Rough figures, taken from calculations and perturbed at random

* monoclinic HfO$_2$, nearest-neighbor $\mathrm{Ba_{Hf}}$–$\mathrm{Zr_{Hf}}$ pair: approximate hybrid DFT (HSE06) (remark: the host may rearrange around Ba_Hf–Zr_Hf(0)) (0/2-) CTL above the VBM 1.66 eV
* diamond cubic Si (Fd-3m), As on Si's site next to Pt on Si's site: approximate hybrid DFT (HSE06) association energy for $\mathrm{As_{Si}}^{1+}$ + $\mathrm{Pt_{Si}}^{0}$ → ($\mathrm{As_{Si}}$-$\mathrm{Pt_{Si}}$)$^{1+}$ (> 0 is attractive) 0.32 eV